Machine-learning estimates, not calculations

Formula, Method, Work of separation [J/m²]
F-43m BP(100) on Fm-3m LiF(100), ML-predicted r2SCAN+rVV10, 0.3